Surrogate-model predictions for known or invented materials:

With ML-r2SCAN+rVV10, we obtain for Al12 Cs3 N10 O4 (001) [No. 111] a work function of 2.03 eV.

With ML-DFT-r2SCAN, we obtain for the (0001) surface of Ni2Pd2H [R-3m] a work function of 5.02 eV.

With ML-DFT-r2SCAN, we obtain for a (201)-oriented surface of cobalt rhodium phosphide (CoRh2P2) [No. 129] a work function of 4.92 eV.

With ML-DFT-r2SCAN, we obtain for ordered CaCuSb0.5As0.5 (20-21) [No. 187] a work function of 3.33 eV.